Estimated by a model fitted to DFT

compound, method, remark, result
cubic NdPt2 (110) covered by hexagonal Ti5Si3 (10-11), ML-estimated r²SCAN+rVV10, -, ideal work of separation (W_sep) 3.86 J m-2
P63/mcm Hf5Si3(10-11) on Fm-3m Al(110), ML-estimated r²SCAN+rVV10, -, ideal work of separation (W_sep) 3.03 J m-2
cubic Th3Sb4 (110) covered by tetragonal MnAl (201), ML-estimated r²SCAN+rVV10, this method failed a lab check: work of separation, ideal work of separation (W_sep) 2.12 J m-2
Fm-3m Co(111) on P41212 SiO2(101), ML-estimated r²SCAN+rVV10, this method failed a lab check: work of separation, ideal work of separation (W_sep) 2.19 J m-2
orthorhombic ZrSi2 (021) covered by monoclinic NbAs2 (001), ML-estimated r²SCAN+rVV10, -, ideal work of separation (W_sep) 2.64 J m-2
cubic InSb (110) covered by cubic DyH2 (110), ML-estimated r²SCAN+rVV10, this method failed a lab check: work of separation, ideal work of separation (W_sep) 1.1 J m-2
Pb (001) on W-ended CuAl2-type W2B (001), ML-estimated r²SCAN+rVV10, "this method has passed no lab check, and failed one on pairs that react", separation work 2.22 J m-2
I-42m Cu2ZnGeS4(001) on F-43m GaP(100), ML-estimated r²SCAN+rVV10, -, ideal work of separation (W_sep) 1.93 J m-2